Estimated by a model fitted to DFT

With ML-estimated r2SCAN+rVV10, we obtain for orthorhombic V2C (111) with a tetragonal Mn2Au (001) overlayer an interface separation energy of 4.03 J/m2.
With ML-estimated r2SCAN+rVV10, we obtain for hexagonal NbSe2 (0001) with a trigonal Ag2F (01-11) overlayer an interface separation energy of 0.78 J/m2.
With ML-estimated r2SCAN+rVV10, we obtain for cubic ScNiBi (100) with a cubic Na2S (110) overlayer an interface separation energy of 1.04 J/m2.
With ML-estimated r2SCAN+rVV10, we obtain for β-Mg2V2O7 (001) with a hexagonal Zr (10-10) overlayer (remark: this method failed a lab check: work of separation) an interface separation energy of 3.01 J/m2.
With ML-estimated r2SCAN+rVV10, we obtain for Pm-3m NbIr3(111) on Pnma LaCrO3(110) (remark: this method failed a lab check: work of separation) an interface separation energy of 2.1 J/m2.
Calculations on orthorhombic Cu2SnTe3 (010) with a cubic LaPb3 (110) overlayer with ML-estimated r2SCAN+rVV10 yield an interface separation energy of 1.05 J/m2.
Calculations on P4/mmm TiAlN2(001) [rock salt (100)] on Pm-3n Mo3Ge(111) with ML-estimated r2SCAN+rVV10 yield an interface separation energy of 3.29 J/m2.
Calculations on Cmcm NbB(111) on Cmcm CaSO4(001) with ML-estimated r2SCAN+rVV10 (remark: this method failed a lab check: work of separation) yield an interface separation energy of 0.82 J/m2.
With ML-estimated r2SCAN+rVV10, we obtain for face-centered cubic Ag (110) with a L12 ThRh3 (111) overlayer an interface separation energy of 2.48 J/m2.
Calculations on Imm2 Cu2SnTe3(101) on P-62m Pd2Si(0001) with ML-estimated r2SCAN+rVV10 yield an interface separation energy of 1.54 J/m2.
With ML-estimated r2SCAN+rVV10, we obtain for In (101) deposited on PbWO4 (101) (scheelite type) (remark: this method failed a lab check: a work of adhesion's change between two substrates) a work of interfacial separation per unit area of 0.45 J/m2.
With ML-estimated r2SCAN+rVV10, we obtain for hexagonal Be (10-10) with a fcc Au (111) overlayer an interface separation energy of 2.84 J/m2.
With ML-estimated r2SCAN+rVV10, we obtain for P63/mmc Mg(10-10) on C2/m Ni3Sn4(20-1) an interface separation energy of 1.79 J/m2.
With ML-estimated r2SCAN+rVV10, we obtain for trigonal CaI2 (0001) with a L12 Ni3Si (110) overlayer (remark: this method failed a lab check: work of separation) an interface separation energy of 0.63 J/m2.
Calculations on tetragonal SrAu2O4 (112) with a cubic Sc3InN (100) overlayer with ML-estimated r2SCAN+rVV10 (remark: this method failed a lab check: work of separation) yield an interface separation energy of 6.12 J/m2.
With ML-estimated r2SCAN+rVV10, we obtain for tetragonal ZrO2 (001) with a cubic SrO (100) overlayer an interface separation energy of 0.95 J/m2.
With ML-estimated r2SCAN+rVV10, we obtain for cubic CoAl2O4 (110) with a cubic Ba3SnO (110) overlayer (remark: this method failed a lab check: work of separation) an interface separation energy of 1.56 J/m2.
With ML-estimated r2SCAN+rVV10, we obtain for TiO2 (100) [P42/mnm] with a cubic LaMg2 (100) overlayer (remark: this method failed a lab check: work of separation) an interface separation energy of 2.43 J/m2.
With ML-estimated r2SCAN+rVV10, we obtain for tetragonal AgLaOS (001) with an orthorhombic CrB (010) overlayer (remark: this method failed a lab check: work of separation) an interface separation energy of 2.3 J/m2.
With ML-estimated r2SCAN+rVV10, we obtain for monoclinic TaSb2 (001) with a hexagonal PdTe (0001) overlayer an interface separation energy of 2.63 J/m2.
With ML-estimated r2SCAN+rVV10, we obtain for Sr(111) on YSi(010) (CrB structure) (remark: this method has passed no lab check, and failed one on pairs that react) a work of interfacial separation per unit area of 1.15 J/m2.
With ML-estimated r2SCAN+rVV10, we obtain for marcasite-type CuSe2 (001) with a hexagonal WC (10-10) overlayer an interface separation energy of 1.53 J/m2.
With ML-estimated r2SCAN+rVV10, we obtain for cubic CsF (100) with a trigonal MgCl2 (0001) overlayer an interface separation energy of 0.18 J/m2.
Calculations on tetragonal TaP (101) with a hexagonal Ru (10-10) overlayer with ML-estimated r2SCAN+rVV10 yield an interface separation energy of 4.58 J/m2.
Calculations on L12 HfIr3 (100) with a CsCl-type ThTe (110) overlayer with ML-estimated r2SCAN+rVV10 yield an interface separation energy of 4.14 J/m2.
Calculations on orthorhombic FeSe2 (101) with a cubic LaMg2 (110) overlayer with ML-estimated r2SCAN+rVV10 (remark: this method failed a lab check: work of separation) yield an interface separation energy of 2.13 J/m2.
With ML-estimated r2SCAN+rVV10, we obtain for P63/mmc Tb(0001) on Pnma IrSi(010) an interface separation energy of 4.17 J/m2.
With ML-estimated r2SCAN+rVV10, we obtain for fcc Co (110) with a trigonal Ti6O (0001) overlayer an interface separation energy of 5.54 J/m2.
Calculations on rhombohedral Y2C (0001) with a tetragonal Ta2B (101) overlayer with ML-estimated r2SCAN+rVV10 yield an interface separation energy of 2.68 J/m2.
With ML-estimated r2SCAN+rVV10, we obtain for rhombohedral LiPb (11-20) with a B2 YAg (110) overlayer an interface separation energy of 1.71 J/m2.
With ML-estimated r2SCAN+rVV10, we obtain for α-MoGe2 (001) with a tetragonal TiGa3 (112) overlayer an interface separation energy of 2.98 J/m2.
With ML-estimated r2SCAN+rVV10, we obtain for half-Heusler ZrCoBi (110) with an orthorhombic Pd3S (001) overlayer (remark: this method failed a lab check: work of separation) an interface separation energy of 2.43 J/m2.